Estimated by a model fitted to DFT

surrogate HSE06 run on Hf0.5Zr0.5O2 in hafnia's polar orthorhombic form, with Hf and Zr in alternate (001) planes, Ge on the Zr sublattice in the first coordination shell of C at a site normally held by Zr finished: binding energy of the neutral pair = 0.77 eV
ML-predicted HSE06 run on 4H-SiC (space group P63mc), Mn_i defect and the Si vacancy on neighbouring sites finished: neutral complex dissociation energy = 5.29 eV
ML-HSE06 run on α-Al2O3 (space group R-3c), B_Al-Cl_O pair finished: binding energy (positive if they attract) (between neutral defects) = 2.55 eV
ML-estimated HSE06 run on monoclinic HfO2 (space group P21/c), substitutional B on the Hf site next to interstitial Li (remark: shallow levels aren't counted) finished: position of the 0/-1 level above the VBM = 4.83 eV
ML-estimated r2SCAN run on HfSiO4 (space group I41/amd), Nb in interstitial configuration with charge +5, zircon-type finished: migration barrier = 1.36 eV
ML-predicted HSE06 run on orthorhombic Si2N2O, Cu on interstitial sites in charge state -1 finished: rate-limiting migration barrier = 0.41 eV
estimated HSE06 run on diamond (C), B on C's site next to interstitial N (remark: shallow levels aren't counted) finished: thermodynamic charge transition level (+1/0) from the valence band = 0.14 eV
ML-predicted HSE06 run on crystalline InGaZnO4, with Ga and Zn ordered in rows, Ag_Zn substitutional defect with the Li-on-Zn substitution as its nearest neighbour finished: binding energy (positive if they attract) (Ag_Zn(-1) + Li_Zn(-1) → Ag_Zn–Li_Zn(-2)) = -0.32 eV